Estimates, from a fitted model

For each compound: ML-estimated band gap [electron volts]; ML-estimated coefficient of linear thermal expansion [10⁻⁶/K]; ML-estimated enthalpy of formation [eV/atom]; ML-estimated volume per atom [Å³]
Tb0.5Bi1.5S3 0.92 14 -0.8 24.6
ZnGePb2Se4 1.22 14 -0.50 26.1
MnCaSO 2.76 11 -2.2 17.97
NiH12N4Cl8 3.59 30 -0.57 13.33
Ag3Gd2KTe5 1.15 18 -1.0 30.0
SrNa2SiS4 4.33 22 -1.6 22.6
AlGa1.88Cu0.12Sb3 0.94 6.7 -0.22 28.3
Rb2TiCl5.75Br0.25 2.28 37 -2.0 27.6
YV0.95As0.05O4 3.71 4.9 -3.2 13.28
AgY0.08In0.92Te2 1.02 8 -0.35 32.4
SnAg2SrS4 1.59 15 -0.9 23.6
GaDyOSe2 2.19 12 -2.0 20.5
CrSiTe2.25Se0.75 0.52 12 -0.38 25.8
Tc2Nd2O7 1.30 9 -2.7 12.60
CaTmBO2.8S1.2 4.30 8 -3.0 15.26
Eu0.51Ca0.49S 2.13 14 -2.5 25.1